Fe2NbAl (Fm-3m), (331) surface by ML-r²SCAN => ionization potential 4.28 eV
AgHgOCl(111) slab (P4/mmm) by ML-r²SCAN => ionization potential 5.96 eV
La2Te3 (lanthanum sesquitelluride) (Pnma), (100) facet by ML-r2SCAN+rVV10 => ionization potential 5.37 eV
Cs3K3Sb2O6 (P213), (100) surface by ML-r2SCAN+rVV10 => ionization potential 3.17 eV
GdSiS3(01-12) slab (R-3) by ML-r2SCAN+rVV10 => ionization potential 5.72 eV
SrAgScO3(130) slab (Cmcm) by ML-r²SCAN => ionization potential 4.17 eV
Gd16Zr7TaO40(010) slab (P-1) by ML-r²SCAN => ionization potential 2.56 eV
ordered CdTe0.2Se0.8(100) slab (I-4) by ML-r2SCAN+rVV10 => ionization potential 5.82 eV